Machine-learning estimates, not calculations

[surrogate r2SCAN+rVV10] FeNi(100) [P4/mmm]/Cs(110) [Im-3m] interface: work of separation = 0.9 J/m²
[surrogate r2SCAN+rVV10] Sr2NI(0001) [R-3m]/BaSnO3(100) [Pm-3m] interface: work of separation = 0.2 J/m²
[surrogate r2SCAN+rVV10] Cc Cu2SiSe3(010) on P21/c SrNb2O6(010): work of separation = 0.7 J/m²
[surrogate r2SCAN+rVV10] Ta(110) [Im-3m]/LuPd(111) [Pm-3m] interface: work of separation = 3.2 J/m²
[surrogate r2SCAN+rVV10] CuAu3(111) [Pm-3m]/MgB9N(0001) [R-3m] interface (remark: this method failed a lab check: work of separation): work of separation = 2.5 J/m²
[surrogate r2SCAN+rVV10] YbPd(111) [Pm-3m]/Nb2AlC(0001) [P63/mmc] interface: work of separation = 3.4 J/m²
[surrogate r2SCAN+rVV10] YCu5(11-21) [P6/mmm]/AlPO4(0001) [P3121] interface (remark: this method failed a lab check: work of separation): work of separation = 1.9 J/m²
[surrogate r2SCAN+rVV10] MoSi2(110) [I4/mmm]/ZrAl3(101) [I4/mmm] interface: work of separation = 3 J/m²
[surrogate r2SCAN+rVV10] ZnO(0001)A [P63mc]/CuScO2(10-10) [P63/mmc] interface: work of separation = 1.7 J/m²
[surrogate r2SCAN+rVV10] Im-3m Nb(100) on Fm-3m PbTe(110) (remark: this method failed a lab check: work of separation): work of separation = 2.1 J/m²
[surrogate r2SCAN+rVV10] Pm-3m PaIr3(110) on Pm-3m ScPt3(111): work of separation = 4.3 J/m²
[surrogate r2SCAN+rVV10] Fm-3m Cu(100) on F-43m LuNiSb(110) (remark: this method failed a lab check: work of separation): work of separation = 2.6 J/m²
[surrogate r2SCAN+rVV10] Al2O3(100) [C2/m]/CuSbS2(001) [Pnma] interface: work of separation = 0.4 J/m²
[surrogate r2SCAN+rVV10] P-3m1 Ta2C(0001) on Cmce Ga(111): work of separation = 3.7 J/m²
[surrogate r2SCAN+rVV10] LaCd(100) [Pm-3m]/NbC(100) [Fm-3m] interface: work of separation = 2.1 J/m²
[surrogate r2SCAN+rVV10] CaTi2O4(010) [Cmcm]/Sm(0001) [P63/mmc] interface: work of separation = 2.5 J/m²
[surrogate r2SCAN+rVV10] Ta-terminated Ta2N(0001)/Pt(111) interface (remark: this method has passed no lab check, and failed one on pairs that react): work of separation = 6.5 J/m²
[surrogate r2SCAN+rVV10] Pnma Co2Si(001) on P63/mmc Nd(0001): work of separation = 3.5 J/m²
[surrogate r2SCAN+rVV10] I4/mmm MoSi2(001) on Fm-3m Al(100): work of separation = 2.4 J/m²
[surrogate r2SCAN+rVV10] F-43m CdSe(110) on P2/c ScNbO4(110): work of separation = 0.4 J/m²
[surrogate r2SCAN+rVV10] C2/m TaSb2(10-1) on P6/mmm NbAu2(10-10): work of separation = 2.8 J/m²
[surrogate r2SCAN+rVV10] NbP(101) [I41md]/PbTe(111) [Fm-3m] interface (remark: this method failed a lab check: work of separation): work of separation = 1.3 J/m²
[surrogate r2SCAN+rVV10] HfO2(010) [Pbca]/K3OI(100) [Pm-3m] interface: work of separation = 2.1 J/m²
[surrogate r2SCAN+rVV10] PbZrO3(100) [Pbam]/LaOCl(001) [P4/nmm] interface: work of separation = 0.6 J/m²